# A fitted model's guesses

KLaCd(CN)6 (No. 163) / ML-r2SCAN meta-GGA / elastic tensor component C11 35 GPa
YGaCu (No. 74) / ML-r2SCAN meta-GGA / elastic tensor component C11 161 GPa
TaHf3N (No. 63) / ML-r2SCAN meta-GGA / elastic tensor component C11 276 GPa
Sr2NiF6 (P1) / ML-r2SCAN meta-GGA / elastic tensor component C11 116 GPa
Cu4Ir2Pd24Ru3 (No. 12) / ML-r2SCAN meta-GGA / elastic tensor component C11 289 GPa
Hf4MnSi6Te4 (No. 189) / ML-r2SCAN meta-GGA / elastic tensor component C11 180 GPa
Sc2NiPt (No. 12) / ML-r2SCAN meta-GGA / elastic tensor component C11 159 GPa
MgPdAg (No. 74) / ML-r2SCAN meta-GGA / elastic tensor component C11 151 GPa
Er3Sc26Ni3Sn7 (No. 166) / ML-r2SCAN meta-GGA / elastic tensor component C11 124 GPa
CaSbGa (No. 186) / ML-r2SCAN meta-GGA / elastic tensor component C11 106 GPa
Mn3AsF12 (No. 5) / ML-r2SCAN meta-GGA / elastic tensor component C11 57 GPa
La2Ru2In (No. 71) / ML-r2SCAN meta-GGA / elastic tensor component C11 128 GPa
La3Ge2Si2 (No. 12) / ML-r2SCAN meta-GGA / elastic tensor component C11 127 GPa
In6SiSe5 (No. 12) / ML-r2SCAN meta-GGA / elastic tensor component C11 72 GPa
B8H8ClN3S (No. 7) / ML-r²SCAN+rVV10 / elastic tensor component C11 32 GPa
BaRaTh2V4O16 (No. 2) / ML-r2SCAN meta-GGA / elastic tensor component C11 108 GPa
Ca9Sb3N2 (No. 164) / ML-r²SCAN+rVV10 / elastic tensor component C11 105 GPa
ZrNb3Ga2C2 (No. 156) / ML-r2SCAN meta-GGA / elastic tensor component C11 304 GPa
La2BaPt9 (No. 123) / ML-r2SCAN meta-GGA / elastic tensor component C11 208 GPa
LaTiPdPt (Cmmm) / ML-r2SCAN meta-GGA / elastic tensor component C11 158 GPa
Ba2ZnSnS4 (P2/m) / ML-r²SCAN+rVV10 / elastic tensor component C11 80 GPa
AsBiS3 (No. 15) / ML-r2SCAN meta-GGA / elastic tensor component C11 45 GPa
YIrAl4Si2 (No. 216) / ML-r2SCAN meta-GGA / elastic tensor component C11 167 GPa
Ca5Pt2 (No. 15) / ML-r2SCAN meta-GGA / elastic tensor component C11 61 GPa